Estimates, from a fitted model

For each compound: ML-estimated bandgap [eV]; ML-estimated Debye temperature θ_D [kelvins]; ML-estimated modulus of rigidity [GPa]; ML-estimated room-temperature thermal conductivity [W/(m K)]
Sb0.6Ga1.4Te3: 0.84 176 16 0.87
MgSn2BaO6 (#221): 3.53 540 100 6.4
Al2O2.94S0.06: 7.84 942 140 14.1
Cd6LaAs5: 0.35 216 27 1.69
Mg0.99Cu0.01S: 5.12 551 53 8.6
K2HgSe2H4O2 (#66): 2.47 178 9 0.91
ClISr: 5.86 182 14 0.84
SnGeSe0.06S2.94: 2.21 217 15 1.42